Rough figures, taken from calculations and perturbed at random.

For a system consisting of B on Si's site next to interstitial Si in diamond cubic Si (Fd-3m), the approximate HSE06 hybrid DFT binding energy (positive if they attract) (B_Si(-1) + Si_i(+2) → B_Si–Si_i(+1)) is about 1.1 eV.
For a nearest-neighbor V_B–Al_B pair in hexagonal boron nitride (remark: Al_B–v_B(-3) has rearranged away from the named sites; Al_B–v_B(-3) may not be converged; some electrons of Al_B(-2) may be the host's own; v_B(-3) may not be converged; v_B can rearrange into a lower defect), approximate HSE06 hybrid DFT gives the binding energy (positive if they attract) (Fermi level at the conduction band's bottom) as about 1.66 eV.
If approximate HSE06 hybrid DFT is used for a nearest-neighbor H_i–V_B pair in c-boron monoarsenide, the resulting binding energy (positive if they attract) (v_B(-1) + H_i(-1) → v_B–H_i(-2)) is 2.68 eV.
When a nearest-neighbor S_P–Mg_Ga pair in zinc blende gallium monophosphide is treated with approximate HSE06 hybrid DFT, the binding energy (positive if they attract) (Fermi level at mid-gap) is 1.08 eV.
The approximate PBE0 functional places the binding energy (positive if they attract) (N_O(+4) + Zn_Sn(-1) → N_O–Zn_Sn(+3)) for a nearest-neighbor Zn_Sn–N_O pair in rutile tin(IV) oxide (remark: N_O(+4) may not be converged; the host may rearrange around N_O(+4)) at about 6.7 eV.
For a nearest-neighbor Sc_Ga–Al_Ga pair in wurtzite gallium mononitride (P63mc, #186), the binding energy (positive if they attract) (Fermi level at the valence band's top) expected from approximate HSE06 hybrid DFT is -0.17 eV.
